Estimated by a model fitted to DFT

* bixbyite In2O3, C in place of one O atom paired with Cl in place of one O atom: ML-predicted HSE06 (remark: shallow levels aren't counted) ε(+5/+3) above the valence band maximum 1.88 eV
* 4H-SiC (P63mc), Au on the Si sublattice in the first coordination shell of S on the Si sublattice: surrogate HSE06 (remark: shallow levels aren't counted) -1/-2 level relative to the VBM 3.01 eV
* ferroelectric orthorhombic HfO2, substitutional Sc on the Hf sublattice next to Si at a Hf site: ML-HSE06 equilibrium binding energy at mid-gap 0.19 eV
* germanium, interstitial Be next to interstitial Ni: ML-predicted HSE06 binding energy (positive if they attract) (Be_i(+1) + Ni_i(0) → Be_i–Ni_i(+1)) 0.26 eV
* α-Al2O3 (R-3c), one Na atom in place of a host Al atom with Ca substituting for Al as its nearest neighbour: ML-estimated HSE06 Fermi-level-dependent binding energy at the valence band's top 0.47 eV
* zinc-blende ZnS (F-43m), single Ag atom replacing Zn and substitutional Y on the Zn site on neighbouring sites: estimated HSE06 binding energy of the complex formed via Ag_Zn(-1) + Y_Zn(+1) → Ag_Zn–Y_Zn(0) 0.5 eV
* α-quartz SiO2, substitutional Na on the Si site next to an interstitial K atom: estimated HSE06 (remark: shallow levels aren't counted) transition level for +1/0 relative to the VBM 1.05 eV
* β-Ga2O3, B on Ga's site next to S on O's site: estimated HSE06 pair binding energy at total charge +2 1.08 eV
* rock-salt ZrN, In_N-V_N pair: ML-r2SCAN migration barrier 3.88 eV
* c-Si, arsenic on the silicon site paired with an extra, interstitial iron atom: estimated HSE06 binding energy of the +1 complex -0.01 eV
* fluorite CaF2, Hf at a site normally held by Ca and one Ti atom in place of a host Ca atom side by side: estimated HSE06 equilibrium binding energy at the conduction band's bottom 0.3 eV
* GaAs (F-43m), interstitial Mn atom carrying total charge +3, zinc-blende: ML-predicted r2SCAN migration energy 0.96 eV